NbO(100)/ZnF2(110) interface
functional: ML-r2SCAN+rVV10 with HSE06 band edges
remark: this method failed a lab check
φ_Bn: 0.9 eV

LiEuLuSe3 (C2/m), (201) surface
functional: ML-r²SCAN
electron work function: 3.0 eV

RuRh3O6 (R3), (10-14) slab, from the bulk band edges
functional: ML-HSE06
IP: 6.2 eV

In4Sr2Te3Se4S (Cccm), (011) slab, from the bulk band edges
functional: ML-HSE06
IP: 6.2 eV